Estimated by a model fitted to DFT

Substitutional Sb on the Ge sublattice diffusing with a Ge vacancy with charge 0 in germanium was studied in surrogate r2SCAN, where its kinetic barrier to long-range diffusion equals 0.92 eV.